# Output of a DFT surrogate for materials that may not exist (not calculations)

At the ML-r2SCAN, from the Fermi surface level, Ti3MnAl2 (Cmmm, no. 65) shows a direction-averaged plasma frequency of 2.06 eV.
At the ML-r²SCAN level, Ag6AuSb (P4/mmm, no. 123) shows an intraband plasma frequency of 6.14 eV.
At the ML-r²SCAN level, AgN6Pt2 (C2/m, no. 12) shows an intraband plasma frequency of 2.37 eV.
At the ML-r²SCAN level, Y4GeSe3 (Pm-3m, no. 221) shows an intraband plasma frequency of 4.34 eV.
According to ML-r²SCAN, TaRh3Ni2 (Fmm2, no. 42) has an intraband plasma frequency of 3.61 eV.
At the ML-r²SCAN level, Ti12NiSnAsIr (P-1, no. 2) shows an intraband plasma frequency of 1.64 eV.
According to ML-r²SCAN, Mg14NbBi (Pma2, no. 28) has an intraband plasma frequency of 3.50 eV.
At the ML-r²SCAN level, RhZnIn (P63mc, no. 186) shows an intraband plasma frequency of 5.87 eV.
According to ML-r²SCAN, Sc3IrCu2Mg3 (P-62m, no. 189) has an intraband plasma frequency of 3.56 eV.
According to ML-r²SCAN, YZnIn (P-62m, no. 189) has an intraband plasma frequency of 1.99 eV.
At the ML-r²SCAN level, V2Ga (Pnma, no. 62) shows an intraband plasma frequency of 2.24 eV.
According to ML-r²SCAN, Au4NiSn (C2/m) has an intraband plasma frequency of 5.85 eV.
At the ML-r²SCAN level, La2Pt (Pnma) shows an intraband plasma frequency of 2.63 eV.
At the ML-r²SCAN level, Ca8NiAs4Pd7 (Imm2) shows an intraband plasma frequency of 2.44 eV.
According to ML-r²SCAN, Ti3MnRh2Al3 (P-3m1, no. 164) has an intraband plasma frequency of 2.02 eV.
According to ML-r²SCAN, BaPdZn2 (R3m, no. 160) has an intraband plasma frequency of 4.87 eV.
At the ML-r²SCAN level, YIr2B2 (Fddd, no. 70) shows an intraband plasma frequency of 4.00 eV.
According to ML-r²SCAN, ZrOsAu (P-62m, no. 189) has an intraband plasma frequency of 3.22 eV.
According to ML-r²SCAN, Ba2GdCu3O7 (Pmmm, no. 47) has an intraband plasma frequency of 2.20 eV.
At the ML-r²SCAN level, MnSbB4 (Immm, no. 71) shows an intraband plasma frequency of 3.70 eV.
According to ML-r²SCAN, Nb4FeNi5 (P63/mcm, no. 193) has an intraband plasma frequency of 2.62 eV.
At the ML-r²SCAN level, Y3BaGe2 (Pnma, no. 62) shows an intraband plasma frequency of 1.11 eV.
At the ML-r²SCAN level, Zr2Ga6Ge3B (R-3m, no. 166) shows an intraband plasma frequency of 4.37 eV.
At the ML-r2SCAN+rVV10 level, Y3Bi2P (P-3m1, no. 164) shows an intraband plasma frequency of 2.27 eV.